ML estimates for materials that may not exist (not first-principles results)

When CaB4O6F2 (space group P-1) is calculated with ML-r2SCAN+rVV10, the bulk elastic modulus is 39.3 GPa.

We ran ML-r²SCAN on a (101̄1) slab of hexagonal HfNi₂Ge (space group P6₃/mmc, No. 194) and found that its WF is 3.80 eV.

When a GaP/InGaAs (In fraction 0.4375) heterostructure, coherently strained to (110)-oriented GaAs is calculated with ML-HSE06 + SOC (remark: this method failed a lab check), the band offset VBM(first layer) − VBM(second layer) is -0.55 eV.

When rhombohedral Ge₂P₂S₆ (space group R3̄, No. 148) is calculated with ML-G0W0 with spin-orbit coupling, the predicted bandgap energy is 2.55 eV.